Surrogate-model predictions

ML-predicted HSE06 run on α-quartz SiO2, first-neighbour pair formed by one B atom in place of a host Si atom and an extra Be atom between lattice sites (remark: shallow levels aren't counted) finished: transition level above valence band (+1/-1) = 6.47 eV
estimated HSE06 run on 4H-SiC (space group P63mc), nearest-neighbour pair of W at a site normally held by C and substitutional P on the C site finished: binding energy (positive if they attract) (P_C(+1) + W_C(+2) → P_C–W_C(+3)) = -0.77 eV
ML-HSE06 run on wurtzite BeO, nearest-neighbor pair of interstitial K and Hf substituting for Be (remark: shallow levels aren't counted) finished: +3/+1 level relative to the VBM = 5.75 eV
ML-predicted HSE06 run on HfZrO4 (space group Pc), K on Hf's site next to interstitial Cu, an ordered alloy finished: energy gain upon K_Hf(-3) + Cu_i(+2) → K_Hf–Cu_i(-1) = 1.35 eV
estimated HSE06 run on monoclinic ZrO2, Nb on the Zr site next to substitutional Nb on the Zr sublattice finished: binding energy (positive if they attract) (Nb_Zr(0) + Nb_Zr(+1) → Nb_Zr–Nb_Zr(+1)) = 0.11 eV
ML-r2SCAN run on ZnO (space group P63mc), Ru(i) carrying total charge +1, wurtzite finished: activation energy for migration = 0.95 eV
estimated HSE06 run on wurtzite GaN, extra, interstitial Be atom beside O in place of one N atom finished: binding energy (positive if they attract) (Fermi level at the valence band's top) = -1.23 eV
ML-estimated HSE06 run on β-Ga2O3, nearest-neighbour configuration of a single O interstitial and Cu on the Ga sublattice (remark: shallow levels aren't counted) finished: E(-1/-2) − E_VBM = 2.94 eV
ML-HSE06 run on zinc-blende GaAs (space group F-43m), nearest-neighbor pair of an extra, interstitial Cl atom and an extra, interstitial Cl atom (remark: shallow levels aren't counted) finished: 0/-2 transition level relative to the CBM (downward) = 0.17 eV
ML-estimated HSE06 run on zinc-blende InP, complex of Ag at a site normally held by In and a single H interstitial at nearest-neighbour separation finished: binding energy for Ag_In(-2) + H_i(+1) → Ag_In–H_i(-1) = 1.33 eV
estimated HSE06 run on β-Si3N4, Y-on-Si substitution in the first coordination shell of one O atom in an interstitial position finished: binding energy (positive if they attract) (Y_Si(-1) + O_i(0) → Y_Si–O_i(-1)) = 1.01 eV
estimated HSE06 run on hexagonal BN, C atom occupying a B site paired with a F atom occupying a N site (remark: shallow levels aren't counted) finished: ε(+3/+2) above the valence band maximum = 0.72 eV
ML-HSE06 run on sapphire (Al2O3), As on Al's site next to Br on O's site (remark: shallow levels aren't counted) finished: +2/+1 ionization level above the VBM = 3.3 eV
estimated HSE06 run on zinc-blende GaP, Se_P-P_i pair finished: binding energy (positive if they attract) (Fermi level at the valence band's top) = -0.77 eV
surrogate HSE06 run on germanium, I on the Ge site beside substitutional B on the Ge sublattice finished: neutral binding energy = 1.24 eV
ML-HSE06 run on bixbyite In2O3 (space group Ia-3), complex of Nb replacing an In atom and the In vacancy finished: binding energy (positive if they attract) (Nb_In(+2) + v_In(+1) → Nb_In–v_In(+3)) = 0.28 eV